At the ML-DFT (r2SCAN) level, K4Hf5O12 (space group P-1) shows a shear modulus of 49.0 GPa.
According to ML-DFT (PBEsol), Sc2ZrC2 (space group Immm) has a resistivity at 300 K of 22.9 μΩ cm.
At the ML-hybrid DFT (HSE06) level, (H5O2)(GaF4) (space group P2_1/c) shows an estimated band gap of 8.23 eV.
According to an ML model of a dielectric-dependent hybrid+SOC, the β-AlIn0.5Ga0.5O3/β-Al0.75In0.5Ga0.75O3 heterojunction on a (010) β-Ga2O3 substrate (remark: this method failed a lab check) has an electron barrier from the first layer into the second of -0.08 eV.
At the ML-r2SCAN+rVV10 level, Ca(001)/rock salt-type ZrC(001) (remark: this method failed a lab check) shows a work of separation of 1.33 J/m².
According to ML-DFT (r2SCAN), Li2Y5ScGa2Ge3 (space group P3m1) has a plasma frequency of 1.62 eV.
According to ML-r2SCAN with HSE06 band edges, Sc3Si5 on GaN(000-1) (remark: this method failed a lab check) has an electron barrier of 0.08 eV.
At the ML-r2SCAN+rVV10 level, TiIr3(110)/NiSi2(110) (remark: this method failed a lab check) shows a work of separation of 4.86 J/m².